Predictions of a model fitted to DFT for possibly hypothetical materials.

* BaLa<sub>2</sub>Gd<sub>2</sub>Si<sub>3</sub>O<sub>13</sub> [No. 1]: ML-r²SCAN effective mass of a hole (m*<sub>h</sub>) 7.6 m_0
* Cd<sub>2</sub>Zr<sub>3</sub>Se<sub>8</sub> [No. 12]: ML-r2SCAN+rVV10 formation enthalpy -1.25 eV per atom
* monolayer GaS on VSe2: ML-r2SCAN+rVV10 with HSE06 band edges (remark: this method failed a lab check) Schottky barrier Φ<sub>n</sub> 1.58 eV
* SrAl2GeO6 [C2/c]: ML-r²SCAN estimated electronic band gap 4.32 eV
* GdAlO<sub>3</sub> [No. 206], La substitutional on O (La<sub>O</sub>): ML-r2SCAN with HSE06 band edges (remark: further charges may be stable) charge-state transition level (+1/0) referenced to the VBM 4.40 eV
* (001)-oriented alpha-Li<sub>5</sub>GaO<sub>4</sub> surface: ML-r²SCAN ionization energy 4.92 eV
* (111)-oriented ScCoAl<sub>2</sub> surface [No. 225]: an ML model of the study of adsorption in HSE06 (starting from r2SCAN's structures) hybrid-DFT (HSE06) adsorption energy for *O -2.56 eV
* VCoPd<sub>3</sub>Se<sub>8</sub>S<sub>4</sub> [No. 47]: ML-HSE06 estimated electronic band gap 0.00 eV
* amorphous SiO2/HfO2 with an oxide layer of 50% Bi and 50% Ge: ML-r²SCAN (remark: a learned potential made the glass; this method failed a lab check; the HfO2 is largely crystalline) V<sub>th</sub> shift -0.489 V
* amorphous Hf0.7B0.3O1.85 on GaN: ML-r2SCAN with hybrid band edges (remark: a learned potential made the glass; this method failed a lab check) conduction band offset (Hf<sub>0.7</sub>B<sub>0.3</sub>O<sub>1.85</sub> relative to GaN) 2.38 eV
* amorphous Ge–As–Te–Se (25 at.% Ge, 17 at.% As, 44 at.% Te and 14 at.% Se): ML-r2SCAN+rVV10 (remark: a learned potential made the glass) modulus of elasticity in tension 20.8 GPa
* Cr6CoSi5Ag3Sn [P4/mmm]: ML-r²SCAN G 54 GPa
* ReI3 [Pmmn]: ML-r2SCAN+rVV10 estimated electronic band gap 0.41 eV
* Pt5Zn [Cmmm]: ML-r²SCAN formation enthalpy -0.25 eV per atom
* (111)-oriented WPd<sub>2</sub>Pt surface [No. 99]: ML-r²SCAN vacuum work function 4.92 eV
* amorphous Ge–Sb–Te–S (42 at.% Ge, 13 at.% Sb, 18 at.% Te and 27 at.% S): ML-r2SCAN+rVV10 (remark: a learned potential made the glass) energy of formation from the elements -0.04 eV per atom